Estimates, from a fitted model

ML-estimated thermal conductivity [W m⁻¹ K⁻¹]:
Ni$_{1.2}$S$_{0.8}$B | 18.4
KBiSeO | 0.89
Co13Si1.6Sn6.4P3 | 9.3
K$_3$AgTe$_2$ | 1.09
GaPbTe | 2.93
H$_3$AlC$_2$ | 5.9
LaSbP$_2$O | 2.39
ZnGeO$_3$ | 7.2
ScBr3 (R-3) | 1.67
Ce2Sc2O7 | 6.4
Pr$_{0.98}$Sb$_{0.81}$Te$_{0.71}$Se$_{0.5}$ | 7.5
Sc2Se3 | 2.88
Gd3AlO6 | 3.06
Ca$_{1.004}$Mg$_{0.982}$Fe$_{0.011}$Mn$_{0.0021}$Cu$_{0.0009}$Ru$_2$O$_6$ | 3.63
AsF$_3$ | 1.29
NaNdTi$_2$O$_6$ | 1.95
NbSn$_3$ | 7.3
AgBSb$_2$P$_2$ | 2.43
BiI$_3$F$_{12}$ | 0.72
ZrCo$_{0.9}$Ni$_{0.1}$Sb (No. 216) | 11.4
Zn$_{0.84}$Be$_{0.04}$Mg$_{0.114}$Cd$_{0.006}$Se | 3.66
ZnSb$_2$S$_2$ | 1.30
Ni$_{16}$Pt$_7$ | 89
Cs$_3$PSe$_4$ | 0.59
Na$_3$YSe$_4$ | 1.49
Er$_7$Fe$_2$Te$_2$ | 1.27
Bi$_{0.22}$Sb$_{1.78}$Te$_3$ | 1.17
Sc$_2$Ge$_2$O$_7$ | 7.2
Cs$_2$HfBr$_6$ | 0.54
MnIO$_3$ | 1.78
K$_2$AgAuI$_6$ (No. 139) | 0.451
SmPO$_3$ | 2.75